Surrogate-model predictions

Within ML-estimated r²SCAN+rVV10, tetragonal BaTiO3 (100) on an orthorhombic CaZrO3 (010) substrate is found to have a work of separation of 2.94 J/m².

Within ML-estimated r²SCAN+rVV10, fcc Cu (110) on a cubic RbCl (100) substrate (remark: this method failed a lab check: work of separation) is found to have a work of separation of 0.38 J/m².

stannite-type Cu2CdSnTe4 (101) on an orthorhombic K2SO4 (001) substrate was studied in ML-estimated r²SCAN+rVV10, where its work of separation equals 0.21 J/m².

cubic FeNi3 (100) on an AlB2-type ThNi2 (0001) substrate was studied in ML-estimated r²SCAN+rVV10, where its work of separation equals 4.48 J/m².

P4/mmm NbIr(101) on P63/mmc Er(10-11) was studied in ML-estimated r²SCAN+rVV10, where its work of separation equals 3.62 J/m².

Cu (111) on PbF2 (111) (fluorite type) was studied in ML-estimated r²SCAN+rVV10 (remark: this method failed a lab check: a work of adhesion's change between two substrates), where its work of separation equals 0.69 J/m².

anticotunnite Cs2S (001) on an orthorhombic SrCaSn (001) substrate was studied in ML-estimated r²SCAN+rVV10, where its work of separation equals 0.94 J/m².

P63/mmc SrAgP(10-12) on P-3m1 ZrS2(0001) was studied in ML-estimated r²SCAN+rVV10, where its work of separation equals 0.88 J/m².